| compound | symmetry | method | result |
|---|---|---|---|
| NbNi14Sb | P4/mmm | ML-DFT (r2SCAN) | interband ε2 (1.5 eV) 39 |
| TaSb2NCl12 | C2/c | ML-hybrid DFT (HSE06) | predicted band gap with spin-orbit coupling 3.2 eV |
| Fe3AlN3 | P6_3/mmc | ML-DFT (r2SCAN) | resistivity times mean free path 32 ×10⁻¹⁶ Ω m² |
| C14H24AgRbN2O6S2 | P-1 | ML-r²SCAN+rVV10 | elastic constant (C33) 21 GPa |